Surrogate-model predictions

ML-estimated HSE06 predicts that Al on Hf's site next to P on O's site in HfZrO4 (Pc) (an ordered alloy) has a binding energy Eb (energy cost of separating the pair) for Al_Hf′ + P_O••••• → (Al_Hf–P_O)•••• of 3.21 eV.
ML-HSE06 predicts that a defect pair of a Ga dopant on a B site and an I dopant on a N site in boron nitride (F4̄3m) has a binding energy Eb (energy cost of separating the pair) for EF at the CBM of 1.52 eV.
ML-estimated HSE06 predicts that a defect pair of a Ti dopant on an In site and a W dopant on an In site in bixbyite indium(III) oxide (Ia3̄) has a binding energy Eb (energy cost of separating the pair) for neutral pair from neutral constituents of -0.51 eV.
ML-predicted HSE06 predicts that a defect pair of a substitutional Ag atom and a substitutional Al atom in silicon-I has a binding energy Eb (energy cost of separating the pair) for Ag_Si× + Al_Si′ → (Ag_Si–Al_Si)′ of 0.75 eV.